Estimated by a model fitted to DFT

Calculations on the Cl_O-F_i complex in β-Ga2O3 with ML-estimated HSE06 yield a pair binding energy at total charge +1 of 0.27 eV.
Calculations on the V_C-Ni_i pair in 4H-SiC with ML-HSE06 yield a charge-conserving binding energy for v_C(+2) + Ni_i(0) → v_C–Ni_i(+2) of 1.4 eV.
Calculations on a complex of a Sn_Zn substitution and titanium replacing an indium atom in InGaZnO4 (P2/m) (an ordered alloy) with ML-predicted HSE06 yield a binding energy in the neutral charge state of -0.19 eV.
Calculations on the nearest-neighbour pair of P on the O sublattice and the Na interstitial in α-Al2O3 with surrogate HSE06 yield an association energy for P_O(0) + Na_i(+1) → P_O–Na_i(+1) of 0.31 eV.
Calculations on a N atom occupying an O site next to Sc at a Hf site in monoclinic HfO2 with estimated HSE06 yield a binding energy of the +5 complex of 1.49 eV.
With ML-estimated HSE06, we obtain for Cd replacing a Ga atom paired with substitutional Nb on the Ga sublattice in wurtzite GaN (P63mc) a E_B (neutral) of 2.92 eV.
With ML-HSE06, we obtain for the nearest-neighbour pair of one Be atom in an interstitial position and Ga occupying one In site in bixbyite In2O3 (Ia-3) a binding energy at E_F = mid-gap of 0.4 eV.